Machine-learning estimates, not calculations

surrogate r2SCAN+rVV10 run on CaSb₂O₆(101̄2) deposited on GeAsSe(001) finished: work of separation = 0.34 J m-2
surrogate r2SCAN+rVV10 run on NbAs(001) deposited on Pd₄Se(100) finished: work of separation = 4.37 J m-2
surrogate r2SCAN+rVV10 run on Pd₂Si(101̄0) deposited on MnF₂(110) (remark: this method failed a lab check: work of separation) finished: work of separation = 0.86 J m-2
surrogate r2SCAN+rVV10 run on MoB₂(101̄4) deposited on Li₃Sb(111) (remark: this method failed a lab check: work of separation) finished: work of separation = 1.53 J m-2
surrogate r2SCAN+rVV10 run on Imma BaAg2(011) on Cmcm CaTi2O4(021) finished: work of separation = 1.78 J m-2
surrogate r2SCAN+rVV10 run on Bi₂OS₂(001) deposited on Pb₂ZrTiO₆(110) [perovskite (100)] finished: work of separation = 1.22 J m-2
surrogate r2SCAN+rVV10 run on I4/mmm TiAl3(001) on I4/m Ba2CaWO6(110) (remark: this method failed a lab check: work of separation) finished: work of separation = 1.42 J m-2
surrogate r2SCAN+rVV10 run on TiAl(001) deposited on RbAu(110) (remark: this method failed a lab check: work of separation) finished: work of separation = 1.74 J m-2